Estimated by a model fitted to DFT

1. Zr5Ge3(0001)/diiridium phosphide (111): ML-predicted r2SCAN+rVV10 ideal work of separation 4.05 J m⁻²